zinc chloride(110) (space group Pbcn); ML-DFT-r2SCAN; ionization potential (IP): 7.89 eV
KTl2Sb4Te12As3 (space group P-1); ML-DFT-HSE06; predicted band gap: 0.99 eV